Values estimated by a neural network for materials that may not exist:

monoclinic TlAgPuBr₆ (C2) by ML-r2SCAN+rVV10 → cohesive energy with SOC 2.95 eV per atom
tetragonal La₁₅Tc₂Sb₆Se₃N₅ (P4/mmm) by ML-r2SCAN+rVV10 → cohesive energy with SOC 5.51 eV per atom
orthorhombic Hf₇Sc₃FeSi₆B₄ (Cmmm) by ML-r2SCAN meta-GGA → cohesive energy with SOC 6.14 eV per atom
rhombohedral AcH₃F₆ (R3m) by ML-r2SCAN meta-GGA → cohesive energy with SOC 4.37 eV per atom
La2PtAu3Ga4 (P-4m2) by ML-r2SCAN meta-GGA → cohesive energy with SOC 4.30 eV per atom
orthorhombic Sc₂AuSi₂ (Immm) by ML-r2SCAN meta-GGA → cohesive energy with SOC 4.98 eV per atom
monoclinic Hf₂ScCoMoP₂ (P2₁/m) by ML-r2SCAN meta-GGA → cohesive energy with SOC 5.77 eV per atom
rhombohedral Sr₆Li₃V₃Ni₅O₂₂ (R3m) by ML-r2SCAN meta-GGA → cohesive energy with SOC 5.31 eV per atom
La2Pt3AgGa4 (P-4m2) by ML-r2SCAN meta-GGA → cohesive energy with SOC 4.64 eV per atom
monoclinic TiPd₂Mg₂ (P2₁/m) by ML-r2SCAN meta-GGA → cohesive energy with SOC 3.79 eV per atom
rhombohedral Al₃Bi₃Sb₃As (R3̄m) by ML-r2SCAN+rVV10 → cohesive energy with SOC 2.89 eV per atom
Ra2YTaO6 (Fm-3m) by ML-r2SCAN meta-GGA → cohesive energy with SOC 6.54 eV per atom
hexagonal LaPd₆Si₃ (P6₃mc) by ML-r2SCAN meta-GGA → cohesive energy with SOC 5.02 eV per atom
AcSc7Cd2In14Ni7 (Cmcm) by ML-r2SCAN meta-GGA → cohesive energy with SOC 3.61 eV per atom
MgRe7SiPIr3 (I4mm) by ML-r2SCAN meta-GGA → cohesive energy with SOC 6.32 eV per atom
monoclinic OIr₆W₃ (P2₁/m) by ML-r2SCAN meta-GGA → cohesive energy with SOC 6.90 eV per atom
tetragonal Sc₂IrAl₈ (P4/mmm) by ML-r2SCAN meta-GGA → cohesive energy with SOC 4.52 eV per atom
orthorhombic BaMg₅Ag₂ (Immm) by ML-r2SCAN meta-GGA → cohesive energy with SOC 2.18 eV per atom
trigonal K₃RbNa₂Os₃Cl₁₈ (P3) by ML-r2SCAN+rVV10 → cohesive energy with SOC 3.38 eV per atom
cubic Li₂PmTl (Fm3̄m) by ML-r2SCAN+rVV10 → cohesive energy with SOC 2.75 eV per atom
triclinic FeNb₅O₁₄ (P1̄) by ML-r2SCAN meta-GGA → cohesive energy with SOC 6.55 eV per atom
trigonal SrLa₄₂MgCu₁₄Au₇ (P3̄m1) by ML-r2SCAN meta-GGA → cohesive energy with SOC 3.99 eV per atom
tetragonal TbTi₂Sn₂ (I4/mmm) by ML-r2SCAN meta-GGA → cohesive energy with SOC 4.41 eV per atom
orthorhombic TlAsTe (Pca2₁) by ML-r2SCAN meta-GGA → cohesive energy with SOC 2.26 eV per atom
orthorhombic Fe₃V₂Zn₃ (Immm) by ML-r2SCAN meta-GGA → cohesive energy with SOC 3.49 eV per atom
orthorhombic Ca₃Mg₁₃Pd₂Au₆ (Immm) by ML-r2SCAN meta-GGA → cohesive energy with SOC 2.97 eV per atom
monoclinic HfAlCu₃Ag₆Pd (Pm) by ML-r2SCAN meta-GGA → cohesive energy with SOC 3.67 eV per atom
Zr2Pt3Ga4Sn (P-4m2) by ML-r2SCAN meta-GGA → cohesive energy with SOC 4.79 eV per atom
Cu4ZnSnSb2 (I4/mmm) by ML-r2SCAN meta-GGA → cohesive energy with SOC 3.04 eV per atom
Ba2Zn6Ge3 (P-62m) by ML-r2SCAN meta-GGA → cohesive energy with SOC 2.53 eV per atom
monoclinic Pd₈Rh₂Sn (C2/m) by ML-r2SCAN meta-GGA → cohesive energy with SOC 4.37 eV per atom
orthorhombic RbSnIBr₂ (Cmmm) by ML-r2SCAN+rVV10 → cohesive energy with SOC 2.73 eV per atom